Surrogate-model predictions

[ML-predicted hybrid DFT (HSE06)] monoclinic HfO₂ [P2₁/c], tungsten atom occupying a hafnium lattice site complexed with a sodium atom occupying a hafnium lattice site: binding energy of the complex (neutral pair from neutral constituents, energy cost of separating the pair) = 4.86 eV